Estimates from a network trained on simulations for real and hypothetical materials (not simulated directly)

With ML-r²SCAN+rVV10 with HSE06 band edges, we obtain for a cubic RhSi (100) contact on monoclinic La₂SiO₅ (100) (remark: this method failed a lab check) an electron barrier of 2.57 eV.

With ML-r²SCAN+rVV10 with HSE06 band edges, we obtain for a tetragonal NbAs (001) contact on tetragonal SrZnF₄ (101) (remark: this method failed a lab check) an electron barrier of 1.24 eV.

With ML-r²SCAN+rVV10 with HSE06 band edges, we obtain for a cubic Pb (111) contact on cubic CuBr (110) (remark: this method failed a lab check) an electron barrier of 1.10 eV.

Calculations on R-3m Bi(01-12) on P63/mmc LaSeF(10-10) with ML-r²SCAN+rVV10 with HSE06 band edges (remark: this method failed a lab check) yield an electron barrier of 0.88 eV.

With ML-r²SCAN+rVV10 with HSE06 band edges, we obtain for a tetragonal RuO₂ (100) contact on tetragonal YVO₄ (100) (remark: this method failed a lab check) an electron barrier of 1.48 eV.

Calculations on a cubic TmAu (111) contact on tetragonal CdSiAs₂ (110) with ML-r²SCAN+rVV10 with HSE06 band edges (remark: this method failed a lab check; 4f levels left out) yield an electron barrier of 0.67 eV.

Calculations on a cubic ScAl₃ (100) contact on cubic MgO (100) with ML-r²SCAN+rVV10 with HSE06 band edges (remark: this method failed a lab check) yield an electron barrier of 2.46 eV.

Calculations on a hexagonal Zr₂InN (0001) contact on cubic SrSe (100) with ML-r²SCAN+rVV10 with HSE06 band edges (remark: this method failed a lab check) yield an electron barrier of 0.10 eV.

With ML-r²SCAN+rVV10 with HSE06 band edges, we obtain for a cubic Pd (100) contact on cubic BP (100) (remark: this method failed a lab check) an electron barrier of 1.33 eV.

Calculations on a cubic TiC (100) contact on orthorhombic Ca₂Si (001) with ML-r²SCAN+rVV10 with HSE06 band edges (remark: this method failed a lab check) yield an electron barrier of 0.59 eV.

Calculations on a tetragonal V₈N (100) contact on rhombohedral AgScO₂ (01-12) with ML-r²SCAN+rVV10 with HSE06 band edges (remark: this method failed a lab check) yield an electron barrier of 0.93 eV.

Calculations on a cubic Co (100) contact on rhombohedral Ba₃P₂O₈ (0001) with ML-r²SCAN+rVV10 with HSE06 band edges (remark: this method failed a lab check) yield an electron barrier of 3.69 eV.

Calculations on an orthorhombic W₂C (010) contact on hexagonal BeO (10-10) with ML-r²SCAN+rVV10 with HSE06 band edges (remark: this method failed a lab check) yield an electron barrier of 4.97 eV.

With ML-r²SCAN+rVV10 with HSE06 band edges, we obtain for an orthorhombic Nb₃B₄ (001) contact on orthorhombic Sc₂Te₃ (001) (remark: this method failed a lab check) an electron barrier of 0.14 eV.

Calculations on a hexagonal NbB₂ (0001) contact on orthorhombic Na₂PtO₂ (011) with ML-r²SCAN+rVV10 with HSE06 band edges (remark: this method failed a lab check) yield an electron barrier of 2.18 eV.

With ML-r²SCAN+rVV10 with HSE06 band edges, we obtain for Pm-3m LaPd3(111) on Pnnm FeAs2(101) (remark: this method failed a lab check) an electron barrier of 0.79 eV.

With ML-r²SCAN+rVV10 with HSE06 band edges, we obtain for an orthorhombic VB (010) contact on TiO₂ (100) [P4₂/mnm] (remark: this method failed a lab check) an electron barrier of 0.50 eV.

Calculations on a tetragonal Ta₃B₂ (111) contact on cubic C (100) with ML-r²SCAN+rVV10 with HSE06 band edges (remark: this method failed a lab check) yield an electron barrier of 4.14 eV.

With ML-r²SCAN+rVV10 with HSE06 band edges, we obtain for Pm-3m HoTl(110) on C2/m GaTe(20-1) (remark: this method failed a lab check; 4f levels left out) an electron barrier of 0.69 eV.

With ML-r²SCAN+rVV10 with HSE06 band edges, we obtain for a cubic Ba₃SnO (100) contact on orthorhombic Rb₂PtS₂ (011) (remark: this method failed a lab check) an electron barrier of 0.54 eV.

With ML-r²SCAN+rVV10 with HSE06 band edges, we obtain for a cubic Rh (111) contact on orthorhombic LaBO₃ (101) (remark: this method failed a lab check) an electron barrier of 3.54 eV.

With ML-r²SCAN+rVV10 with HSE06 band edges, we obtain for P63/mmc AlTi4N3(0001) on I-42d CuAlTe2(001) (remark: this method failed a lab check) an electron barrier of 1.68 eV.

Calculations on a hexagonal MoP (0001) contact on orthorhombic K₂S₃ (100) with ML-r²SCAN+rVV10 with HSE06 band edges (remark: this method failed a lab check) yield an electron barrier of 1.67 eV.

With ML-r²SCAN+rVV10 with HSE06 band edges, we obtain for a cubic LuIr₂ (100) contact on cubic MgAl₂O₄ (110) (remark: this method failed a lab check) an electron barrier of 3.10 eV.

With ML-r²SCAN+rVV10 with HSE06 band edges, we obtain for a cubic Co₂FeAl (111) contact on rhombohedral KPrTe₂ (10-14) (remark: this method failed a lab check; 4f levels left out) an electron barrier of 0.36 eV.

Calculations on a hexagonal Cd (10-10) contact on cubic GaN (110) with ML-r²SCAN+rVV10 with HSE06 band edges (remark: this method failed a lab check) yield an electron barrier of 0.90 eV.

With ML-r²SCAN+rVV10 with HSE06 band edges, we obtain for Fm-3m Pd(110) on P-3m1 BaMg2Sb2(10-11) (remark: this method failed a lab check) an electron barrier of 0.61 eV.

With ML-r²SCAN+rVV10 with HSE06 band edges, we obtain for a cubic MgAg (100) contact on monoclinic AlGa₃N₄ (010) [wurtzite (11-20)] (remark: this method failed a lab check) an electron barrier of 1.41 eV.

Calculations on a monoclinic Pt₆Si₅ (001) contact on orthorhombic PrScO₃ (100) with ML-r²SCAN+rVV10 with HSE06 band edges (remark: this method failed a lab check; 4f levels left out) yield an electron barrier of 2.26 eV.

Calculations on a cubic Cu (111) contact on cubic KBr (100) with ML-r²SCAN+rVV10 with HSE06 band edges (remark: this method failed a lab check) yield an electron barrier of 2.19 eV.

With ML-r²SCAN+rVV10 with HSE06 band edges, we obtain for Pm-3n Nb3Pt(100) on P41212 TeO2(101) (remark: this method failed a lab check) an electron barrier of 1.38 eV.

Calculations on a hexagonal Sr (0001) contact on tetragonal ZnAl₂Te₄ (100) with ML-r²SCAN+rVV10 with HSE06 band edges (remark: this method failed a lab check) yield an electron barrier of 0.89 eV.